# A fitted model's guesses for possibly hypothetical materials

* tetragonal Zr2Al9Ge (space group P4/mmm): ML-DFT-r2SCAN reflectance (λ = 650 nm) 68.7 %